Estimates, from a fitted model

For each compound: ML-estimated thermal conductivity k [W/m·K]; ML-estimated polycrystalline Young's modulus [GPa]; ML-estimated bulk modulus [GPa]
zirconium titanium cobalt antimonide (Zr0.11Ti0.89CoSb) [F-43m] is 14 194 136
zirconium potassium nickel silicide (Zr0.92K0.08NiSi) is 6.5 229 155
lithium silver telluride (LiAg9Te5) is 0.23 34.2 50
zinc strontium fluoride (Zn0.1Sr0.9F2) is 2.8 84 70
I8Rb4Te is 0.34 13.4 10.3
strontium cadmium arsenide (SrCdAs2) [I4/mmm] is 1.3 73 50.0
NiSnO3 is 10 217 185
HgH9C4Cl3 is 1.2 10.9 9.4
Ca3Ge4Ho4Mn3O23 is 2.0 177 146
copper cobalt tin sulfide (CuCo0.4Sn1.6S4) is 1.1 75 67
rubidium sodium lead oxide (RbNa3PbO4) is 1.6 52 42.5
zinc oxide (Zn17O15) is 43 116 142
Zn(IO4)2 is 2.8 61 37.4
O0.85Ti0.15CoSb is 2.9 163 125
gadolinium aluminum carbide (GdAl3C3) is 12 270 155
Cs2SiS3 [C2/m] is 0.78 17.5 16.0
CuSi2 is 30 140 112
Ba3Al2P4O16 is 1.8 92 67
RbAuS2 is 1.0 23.7 19.4
ZnYSeO is 2.9 98 81
niobium tantalum aluminum oxide (Nb0.65Ta0.35AlO4) [I4_1/amd] is 2.4 243 191
Ca1.004Mg0.982Sc0.011Mn0.0024Ru0.0006C2O6 is 5.9 118 96
zirconium hafnium bromide (Zr0.75Hf0.25Br2.87) is 0.9 26.8 17.8
scandium indium telluride (Sc3InTe6) [R3m] is 1.0 52 39.5
Sb1.7As0.3Se3 is 0.74 35.9 30.5
lithium zinc aluminum telluride (LiZn2AlTe4) is 3.7 47.1 40.3
iron nickel antimonide (FeNiSb) is 20 139 126
tantalum vanadium phosphide (TaVP) is 18 320 218
Sr1.59Eu0.41GeSe4 is 0.74 46.8 38.5
Sr4.9Nd0.1P3O12F [P6_3/m] is 1.7 102 86
aluminum silver arsenide (AlAg3As2) is 2.7 64 77
BaCuGe2O6 is 2.7 86 72